Surrogate-model predictions for known or invented materials (not calculations).

At the ML-r²SCAN+rVV10 with HSE06 band edges level, boron phosphide (111)B/aluminum phosphide (110) shows a VBO (BP − AlP) of 0.86 eV.
At the ML-r²SCAN+D3 level, amorphous Sb–S (31 at.% Sb and 69 at.% S) (remark: a learned potential made the glass) shows a ΔEf of -0.12 eV/atom.
According to ML-r2SCAN, a Ta3Cr electrode on a-HfO2 (remark: a learned potential made the glass) has a work of separation with slabs frozen at the interface geometry of 3.30 J/m2.
At the ML-r2SCAN level, RbLuP2O7 [P21/c, #14] shows a high-frequency relative permittivity of 2.50.
At the ML-r²SCAN+rVV10 level, the hexagonal molybdenum disulfide (0001)/KTbS2 (10-14) interface (remark: this method failed a lab check) shows an interfacial work of separation of 0.35 J/m2.
At the ML-r2SCAN level, Sc8In3Tc6Mo3 [Pmma, #51] shows a plasma energy of 2.55 eV.
According to ML-HSE06+D3, LiTlMgF6 [P42nm, #102] has a ΔEf of -2.76 eV/atom.
According to ML-r2SCAN, a neutral V_Ga center in ThIrGa [P-62m, #189] (at the Ga-rich extreme) has a defect formation enthalpy ΔHf of 2.13 eV.
At the ML-r2SCAN level, Ir2SnSb2(0001) [P63/mmc, #194] shows a γ_surf of 0.85 J/m2.
According to ML-HSE06, GeCr2Se4 [C2/m, #12] has an estimated energy gap of 0.50 eV.
According to ML-r2SCAN, Cs3LuSb2O6(10-1) [P2/c, #13] (from the bulk band edges) has an E_vac − E_VBM of 3.77 eV.
At the ML-r2SCAN level, SrHfV2WO11 [Cc] shows an estimated energy gap of 3.26 eV.
At the ML-HSE06 level, LiCa2InTe3 [P3m1, #156] shows an estimated energy gap of 1.33 eV.
At the ML-r2SCAN level, Na2Li2Sr2MnS2N6(010) [Cm, #8] shows an E_vac − E_VBM of 3.05 eV.
At the ML-r²SCANh level, Nb2Mo2O11 [P21212, #18] shows an estimated energy gap of 3.09 eV.
At the ML-HSE06 level, MgAl2TeSe3 [Cm] shows an estimated energy gap of 2.25 eV.